# Predictions of a model fitted to DFT

| Crystal | Symmetry | Case | Method | Result |
|---|---|---|---|---|
| ScCuB4 | #55 | scandium–boron anti-site defect pair, charge: 0 | ML-r²SCAN | energy cost of swapping two nearby atoms 6.15 eV |
| CsGdW2O8 | #15 | temp. 300 K | ML-r²SCAN | phonon thermal conductivity of the isotopically pure crystal 2.65 W m⁻¹ K⁻¹ |